Approximate values from a learned model for materials that may not exist (not calculations):

With ML-r2SCAN and r2SCAN+rVV10, we obtain for rhombohedral ScYZn$_{3}$S$_{6}$ (R$\bar{3}$c, rhombohedral) a highest polar longitudinal frequency of 386 cm-1.
Calculations on monoclinic Ag$_{16}$Cu$_{2}$TaGeO$_{14}$ (Cm, monoclinic) with ML-r²SCAN yield a reflectance (650 nm) of 24.3 %.